Estimated by a model fitted to DFT

formula	symmetry	system	method	remark	result
4H-SiC	P63mc	Se-on-C substitution immediately neighbouring N on the C sublattice	ML-estimated HSE06	shallow levels aren't counted	+3/+1 level relative to the VBM 1.96 eV
β-Si3N4	P63/m	single P atom replacing N with Sn on the Si sublattice as its nearest neighbour	surrogate HSE06	-	binding energy (positive if they attract) (P_N(0) + Sn_Si(-2) → P_N–Sn_Si(-2)) 0.76 eV
α-SnO	P4/nmm	nearest-neighbor pair of Re substituting for Sn and C replacing a Sn atom	ML-estimated HSE06	-	complex binding energy for total charge +1 0.49 eV
monoclinic HfO2	-	Ti on the Hf sublattice next to a single Be interstitial	surrogate HSE06	shallow levels aren't counted	transition level above valence band (+1/0) 4.53 eV
zinc-blende SiGe	-	Zn-on-Ge substitution immediately neighbouring the Ga-on-Si substitution, an ordered alloy	estimated HSE06	shallow levels aren't counted	transition level above valence band (-1/-2) 0.27 eV
HfZrO4	Pc	Al on Hf's site next to W on Hf's site, an ordered alloy	ML-HSE06	shallow levels aren't counted	E(+3/+2) − E_VBM 0.27 eV
C	Fd-3m	B interstitial in charge state +3, diamond-cubic	ML-r2SCAN	-	long-range migration barrier 1.37 eV
θ-Al2O3	C2/m	complex of Cl replacing an O atom and interstitial F	ML-predicted HSE06	shallow levels aren't counted	transition level for +2/+1 relative to the VBM 0.26 eV
wurtzite GaN	P63mc	F on N's site next to interstitial Ga	ML-HSE06	shallow levels aren't counted	position of the +3/+1 level above the VBM 1.95 eV
orthorhombic Si2N2O	-	complex of O replacing a N atom and a Fe_i interstitial	surrogate HSE06	-	complex binding energy, O_N(+1) + Fe_i(0) → O_N–Fe_i(+1) 0.65 eV
cuprite (Cu2O)	-	Ge-on-Cu substitution next to the Co_i defect	ML-HSE06	-	pair binding energy at total charge 0 0.84 eV
beta-Ga2O3	C2/m	interstitial N atom immediately neighbouring the S_O substitutional defect	ML-HSE06	shallow levels aren't counted	E(0/-1) − E_VBM 2.76 eV